## Os3Ir (Fm-3m)
ML-r2SCAN meta-GGA results
plasma frequency: 9.0 eV